ML estimates for possibly hypothetical materials (not first-principles results).

[ML-r²SCAN+U] CuMnSiO4 (space group #22): electron effective mass m* = 5.2 mₑ
[ML-r²SCAN+rVV10] Be9Sn2Hg2Ge2Te13 (space group P1): electron effective mass m* = 0.46 mₑ
[ML-r²SCAN+rVV10] IrBr4 (space group #61): electron effective mass m* = 7.4 mₑ
[ML-r²SCAN+rVV10] Cs2K3RbTe2S2 (space group #99): electron effective mass m* = 0.49 mₑ
[ML-r²SCAN+rVV10] BaLaCuSe3 (space group #63): electron effective mass m* = 0.65 mₑ
[ML-r²SCAN+U] Sr2BMoO6 (space group P-1): electron effective mass m* = 1.83 mₑ
[ML-DFT (r2SCAN)] Sr5Li3Bi3Mo3H4O20 (space group #33): electron effective mass m* = 5.1 mₑ
[ML-r²SCAN+U] Mn2Hf3O8 (space group C2/c): electron effective mass m* = 1.31 mₑ
[ML-DFT (r2SCAN)] BaZrTeO6 (space group P-31c): electron effective mass m* = 0.78 mₑ
[ML-r²SCAN+rVV10] C14H4N4O2S2 (space group #14): electron effective mass m* = 4.2 mₑ
[ML-HSE06 with spin-orbit coupling where it matters, over all directions] CuTaO3 (space group #63): electron effective mass m* = 0.54 mₑ
[ML-r²SCAN+rVV10] C34H24I2O6 (space group #2): electron effective mass m* = 6.3 mₑ
[ML-r²SCAN+rVV10] C3H6MnAs4O4 (space group #29): electron effective mass m* = 3.1 mₑ
[ML-r²SCAN+rVV10] TlInAg28S9O21 (space group #150): electron effective mass m* = 0.67 mₑ
[ML-r²SCAN+U] NiVO(SrO4)·2H2O (space group #64): electron effective mass m* = 9.0 mₑ
[ML-DFT (r2SCAN)] Mg2CoCr3S8 (space group #166): electron effective mass m* = 0.99 mₑ
[ML-r²SCAN+rVV10] BiH24C18NO8 (space group P-1): electron effective mass m* = 6.6 mₑ
[ML-r²SCAN+rVV10] ZnGa2Te2Se2 (space group #1): electron effective mass m* = 0.221 mₑ
[ML-r²SCAN+rVV10] C15H11ClO4 (space group P21): electron effective mass m* = 9.0 mₑ
[ML-r²SCAN+rVV10] LaCeH2I4 (space group P-6m2): electron effective mass m* = 26.1 mₑ
[ML-DFT (r2SCAN)] Ba2Sr6GaRhO11 (space group #90): electron effective mass m* = 2.62 mₑ
[ML-r²SCAN+U] Y2TiSbO7 (space group #74): electron effective mass m* = 1.30 mₑ
[ML-r²SCAN, without spin-orbit coupling, over all directions] H8C5SN4 (space group #160): electron effective mass m* = 2.9 mₑ
[ML-DFT (r2SCAN)] RbZnF3 (space group P63/mmc): electron effective mass m* = 0.49 mₑ